an ML model of a dielectric-dependent hybrid+SOC predicts that the β-AlIn0.5Ga0.5O3/β-In0.25Ga1.75O3 heterojunction, pseudomorphic on β-Al1.25Ga0.75O3(010) (remark: this method failed a lab check) has a valence band offset (β-AlIn0.5Ga0.5O3 relative to β-In0.25Ga1.75O3) of 0.02 eV.

ML-r2SCAN predicts that the potassium scandium fluoride K2ScF5 (Cmcm) has an effective mass of electrons of 5.2 m₀.

an ML model of the study of a defect (r2SCAN, against HSE06's band edges) gives H_i in magnesium telluride MgTe (F-43m) (remark: further charges may be stable) a defect formation energy E_f (EF at midgap, most favorable chemical potentials) of 1.98 eV.

ML-r2SCAN gives BiO4N (P21/c) (remark: without LO-TO splitting) a highest Γ-point phonon frequency of 1521 cm^-1.

ML-r2SCAN gives intermetallic Fe13Cu2Rh5 (I4/mmm) an E_f of -0.11 eV per atom.

ML-r2SCAN predicts that a dilute Mg solute in In (P63/mmc) has a solution energy relative to the elemental solute of 0.06 eV.

ML-HSE06+SOC predicts that the In0.625Ga0.375As0.6875P0.3125/In0.8125Al0.1875P heterojunction, pseudomorphic on In0.625Al0.375As(001) (remark: this method failed a lab check) has a conduction band offset (In0.8125Al0.1875P relative to In0.625Ga0.375As0.6875P0.3125) of 0.49 eV.

ML-r2SCAN+rVV10 predicts that the thallium calcium selenide Tl2CaSe2 (R-3m) has an estimated Eg of 1.21 eV.

ML-r2SCAN+rVV10 predicts that ordered Ti0.75Zr0.25S2 (R-3m) (300 K) has a κ_lat without phonon-isotope scattering of 5.8 W/mK.

ML-r2SCAN+rVV10 with HSE06 band edges predicts that Cmce Ga (001) deposited on C2/c Y2GeO5 (10-1) (remark: this method failed a lab check) has a Schottky barrier Φn of 1.60 eV.

ML-PBEsol predicts that the (011) surface of Pd3PtBi (P21/m) has a vacuum work function of 4.62 eV.

ML-r2SCAN with HSE06 band edges predicts that a TiRu/6H-SiC (000-1) stack (remark: this method failed a lab check) has a Schottky barrier Φn of 1.49 eV.